# ML estimates for materials that may not exist (not first-principles results)

When orthorhombic Mg₂InTaN₄ (magnesium indium tantalum nitride) (Pmn2₁, #31) is calculated with ML-HSE06 hybrid DFT, the predicted Eg^SOC is 3.72 eV.
We ran ML-r2SCAN meta-GGA on NiIrGe2 (Pmc21) and found that its predicted Eg^SOC is 0.00 eV.